Surrogate-model predictions

With surrogate r2SCAN+rVV10, we obtain for NiSi2(111) on a CsHgF3(100) substrate (remark: this method failed a lab check: work of separation) an interface separation energy of 2.37 J/m2. With surrogate r2SCAN+rVV10, we obtain for HfMo2(110) on a Cd(0001) substrate an interface separation energy of 2.69 J/m2. With surrogate r2SCAN+rVV10, we obtain for P63/mmc Ru(10-10) on Immm RbO(011) (remark: this method failed a lab check: work of separation) an interface separation energy of 0.72 J/m2. Calculations on InI(010) on a SrSi6N8(100) substrate with surrogate r2SCAN+rVV10 yield an interface separation energy of 1.07 J/m2. With surrogate r2SCAN+rVV10, we obtain for Hf3Ge(100) on a CoSi2(110) substrate an interface separation energy of 4.27 J/m2. With surrogate r2SCAN+rVV10, we obtain for Pd(111) on a CoGa3(001) substrate an interface separation energy of 3.82 J/m2. With surrogate r2SCAN+rVV10, we obtain for Ta2N(0001) on a Ti2O3(0001) substrate an interface separation energy of 3.37 J/m2. With surrogate r2SCAN+rVV10, we obtain for Th(111) on a NbPd3(112) substrate an interface separation energy of 3.44 J/m2. With surrogate r2SCAN+rVV10, we obtain for Th2N2Te(103) on a SiC(110) (F-43m) substrate an interface separation energy of 2.07 J/m2. With surrogate r2SCAN+rVV10, we obtain for Sr(001) on top of C-terminated tungsten carbide-structured WC(0001) (remark: this method has passed no lab check, and failed one on pairs that react) a work of interfacial separation per unit area of 3.06 J/m2. With surrogate r2SCAN+rVV10, we obtain for P4/nmm ZrSiS(001) on Pnma NdBO3(101) (remark: this method failed a lab check: work of separation) an interface separation energy of 0.53 J/m2. With surrogate r2SCAN+rVV10, we obtain for Fm-3m DyH2(111) on Pnma YF3(111) (remark: this method failed a lab check: work of separation) an interface separation energy of 1.06 J/m2. With surrogate r2SCAN+rVV10, we obtain for ZrMo2(100) on a ZrRu(100) substrate an interface separation energy of 4.94 J/m2. With surrogate r2SCAN+rVV10, we obtain for Zr3Te(101) on an Au(111) substrate an interface separation energy of 2.9 J/m2. With surrogate r2SCAN+rVV10, we obtain for δ-NbN(100) on a BaNiF6(10-10) substrate (remark: this method failed a lab check: work of separation) an interface separation energy of 2.85 J/m2. With surrogate r2SCAN+rVV10, we obtain for Mg(0001) on top of rock salt-structured ZrC(110) (remark: this method has passed no lab check, and failed one on pairs that react) a work of interfacial separation per unit area of 2.72 J/m2.